Neural-network predictions (not first-principles results).

At the ML-r²SCAN+rVV10 level, 2L-Th₃IrS₈ (remark: this method failed a lab check) shows a work of separation of 0.360 J/m².